A fitted model's guesses for known or invented materials (not simulated directly)

When InSe(0001) (P-6m2) covered by tetragonal TaP(001) is calculated with ML-r²SCAN+rVV10 (remark: this method failed a lab check), the W_sep is 2.12 J/m^2.

We ran ML-r²SCAN+rVV10 on orthorhombic Sr2Si(100) covered by monoclinic Ca3WO6(010) (remark: this method failed a lab check) and found that its W_sep is 1.13 J/m^2.